crystal & space group & case & theory & remark & result \\
\hline
HB$_{6}$ & Pm$\bar{3}$m, #221 & (221) surface plane & ML-DFT (PBEsol) & - & surface energy 1.50 J/m² \\
Na$_{2}$CdSnS$_{4}$ & I$\bar{4}$, #82 & - & ML-r2SCAN meta-GGA & - & mean electron effective mass 0.33 electron masses \\
Tl$_{12}$Si$_{5}$O$_{16}$ & I23, #197 & neutral O vacancy, under oxygen-rich conditions & ML-r2SCAN meta-GGA & - & formation energy 4.38 eV \\
Ba$_{2}$BeO$_{3}$ & C2/c, #15 & - & ML-r2SCAN meta-GGA & - & shear modulus 36.4 GPa \\
a-Ge$_{0.71}$Ta$_{0.18}$Y$_{0.11}$O$_{x}$ & - & - & ML-r2SCAN meta-GGA & a learned potential made the glass & formation energy -2.42 eV/atom \\
Li$_{2}$Mg$_{2}$Al$_{17}$Pt$_{6}$ & P1, #1 & - & ML-r2SCAN meta-GGA & - & predicted band gap 0.00 eV \\
amorphous Al44Cu44Zr12 oxide & - & - & ML-r2SCAN with HSE06's shift & a learned potential made the glass; this method failed a lab check & predicted Tauc gap 4.07 eV \\
interface of AgNb$_{0.5}$Sb$_{0.5}$O$_{3}$ with Ba$_{0.5}$Pb$_{0.5}$Zr$_{0.5}$Sn$_{0.5}$O$_{3}$ (substrate: LaInO$_{3}$(001)) & - & - & an ML model of a dielectric-dependent hybrid with spin–orbit coupling & this method failed a lab check & hole barrier from the first layer into the second 0.14 eV \\
KZnSbAs2O9 & P3 & - & ML-r2SCAN meta-GGA & - & hole mass 9.2 m_e \\
K7Hg4TlTe4 & P-43m & - & ML-G0W0 with spin-orbit coupling & - & predicted band gap 1.77 eV \\
As dissolved in Al at 900 K & - & - & ML-r2SCAN meta-GGA & - & free energy of segregation to grain boundaries -0.46 eV \\
HgTeS$_{3}$ & P2$_{1}$, #4 & (010) surface plane & ML-r2SCAN+rVV10 & - & ionization potential 6.02 eV \\
K2CeSc2Se6 & C2/m & at 300 K & ML-r2SCAN+rVV10 & - & isotopically pure lattice thermal conductivity 2.21 W/(m K) \\
a-Si-Mg-O-N (cation ratio Si:Mg = 60:40, N/(N+O) = 0.2) & - & - & ML-r2SCAN meta-GGA & a learned potential made the glass & predicted gap with tail states 3.51 eV \\
a-Hf$_{0.6}$Al$_{0.24}$Zr$_{0.16}$O$_{x}$ & - & - & ML-r2SCAN+rVV10 & a learned potential made the glass & density 7.67 g/cm³ \\
FrGdHfPtS6 & P-1 & - & ML-r2SCAN meta-GGA & - & mean lattice thermal conductivity with one isotope of each element at 300 K by the Boltzmann equation in r2SCAN 2.01 W/(m K) \\
Ba$_{2}$PaVO$_{6}$ & Fm$\bar{3}$m, #225 & - & ML-r2SCAN+U & - & hole mass 6.3 m_e \\
NaAu2S2 & I41/amd & - & ML-HSE06 hybrid DFT & - & predicted band gap 1.88 eV \\
Li$_{2}$TaICl$_{3}$F$_{2}$ & Fddd, #70 & - & ML-r2SCAN+rVV10 & - & mean electron effective mass 11.6 electron masses \\
CsKSnH6Se3S3 & P2 & - & ML-r2SCAN+rVV10 & - & hole mass 2.54 m_e \\
P-4m2 AlInAs2(100) [zincblende (110)] on R-3m La2GeI2(0001) & - & - & ML-r2SCAN+rVV10 & this method failed a lab check & work of separation 0.18 J/m² \\
Zr$_{3}$CoC & Cmcm, #63 & - & ML-r2SCAN meta-GGA & - & bulk modulus 139 GPa \\
CuAuSn & R$\bar{3}$m, #166 & - & ML-r2SCAN meta-GGA & - & shear modulus 22.4 GPa \\
TaCoNiB2 & I-4m2 & - & ML-r2SCAN meta-GGA & - & formation energy -0.54 eV per atom \\
Fe–Mo–B–C metallic glass (69 at.% Fe, 5 at.% Mo, 16 at.% B and 10 at.% C) & - & - & ML-r2SCAN meta-GGA & a learned potential made the glass & density 7.42 g/cm³ \\
cubic GaAs(100) deposited on mullite-type Bi$_{2}$Al$_{4}$O$_{9}$(100), lattice match 2 & - & - & ML-r2SCAN+rVV10 & this method failed a lab check & work of separation 1.05 J/m² \\
tetragonal Cu$_{2}$ZnSnSe$_{4}$(100)/orthorhombic KO(110) interface & - & - & ML-r2SCAN+rVV10 with HSE06 band edges & - & valence offset (film less substrate) 0.53 eV \\
Cu$_{4}$MnSe$_{4}$ & I$\bar{4}$2m, #121 & - & ML-r2SCAN+rVV10 & - & predicted band gap 0.00 eV \\
ScOF & R-3m & F vacancy & ML-HSE06 hybrid DFT & further charges may be stable & transition level above valence band (0/-1) 5.61 eV \\
CaZnSnS4 & P63/mmc & - & ML-HSE06 hybrid DFT & - & electronic permittivity 5.48 \\
Na$_{3}$CaGa$_{4}$Cu$_{4}$ & P1, #1 & - & ML-r2SCAN+rVV10 & - & formation energy -0.15 eV per atom \\
RbUO$_{3}$Cl & P2$_{1}$/m, #11 & - & ML-r2SCAN, quasi-harmonic to first order & - & mean linear thermal expansion at 300 K by r2SCAN 20.1 10⁻⁶/K \\